Rough figures, taken from calculations and perturbed at random.

Here the highest solute-jump saddle-point energy Esp for Al-vacancy-assisted migration of Al-site Sn in aluminum nitride (AlN) (P63mc, wurtzite, 2- charge state) is given by approximate HSE06 as 1.75 eV.
Within approximate HSE06, the relative energy (Ga site in bulk-like GaSb vs. main interface site) for aluminum substituted for gallium at the interface of InAs grown on GaSb(001) (sheet concentration of 1.33×10¹⁴ atoms/cm²) comes to -0.02 eV.
Approximate HSE06 transition level ε(+3/0) measured from the VBM for the F_{i}–N_{O} center in monoclinic ZrO2 (remark: N_O–F_i(+3) can rearrange into a lower defect; the host may rearrange around N_O–F_i(+3); N_O–F_i(0) can rearrange into a lower defect; N_O–F_i can rearrange into a lower defect): about 1.8 eV.
Result for the N_{O}–F_{O} center in hafnon (HfSiO4), approximate HSE06 level, metastable transition level ε(+4/+3) measured down from the CBM: about 7.0 eV.
We report the approximate PBE0 transition level ε(+2/+1) measured from the VBM for the Fe_{Ga}–F_{O} center in beta-Ga2O3 (C2/m) as about 0.52 eV.
If you need the band offset shift (In0.5Al0.5As − In0.5Ga0.5As) for an interfacial Fe impurity occupying the Al, Ga or In site in the In0.5Al0.5As-on-In0.5Ga0.5As(001) heterostructure (sheet concentration of 1.44×10¹⁴ atoms/cm²), approximate HSE06 gives about 0.0 eV.
At the approximate r2SCAN+rVV10 with HSE06 band edges level, the CBO (WSeS − MoTeS) for WSeS/MoTeS bilayer is about 0.6 eV.
The approximate r2SCAN prediction for the lowest energy found at a separation of 4.81 Å relative to the nearest-neighbor pair (charge state +3) of the W_{Hf}–F_{O} center in ordered Hf0.5Zr0.5O2 (Pc, ordered alloy) is -0.17 eV.
Density functional theory with approximate PBE0 puts the transition level ε(-1/-3) measured from the VBM for the Si_{Hf}–Ga_{Hf} center in ordered Hf0.5Zr0.5O2 (Pc, ordered alloy) (remark: some electrons of Ga_Hf–Si_Hf(-3) may be the host's own) at 5.40 eV.
Approximate r2SCAN puts the unrelaxed work of separation for CdPt in contact with a-HfO2 (remark: a learned potential made the glass) at 1.46 J/m².
